These calculated values have been blurred a little, so none is exact

* wurtzite GaN (P63mc), Be on Ga's site next to Li on Ga's site: approximate HSE06 hybrid DFT ε(2-/3-) − Ev 2 eV
* rutile GeO2 (No. 136), complex of arsenic substituting for germanium and gallium substituting for germanium: approximate HSE06 hybrid DFT (remark: at or just beyond a band edge in HSE06) ε(0/2-) − Ev 3.94 eV
* cubic Sc2O3 (Ia-3), Sc vacancy: approximate HSE06 hybrid DFT ε(0/3-) − Ev 1.61 eV
* alpha-quartz SiO2 (No. 154), complex of carbon substituting for oxygen and phosphorus substituting for silicon: approximate HSE06 hybrid DFT (remark: C_O–P_Si(-1) is lower with its parts further apart; C_O–P_Si(-3) has rearranged away from the named sites; the host may rearrange around C_O–P_Si(-3); C_O–P_Si(-3) may not be converged; at or just beyond a band edge in HSE06) ε(1-/3-) − Ev 8 eV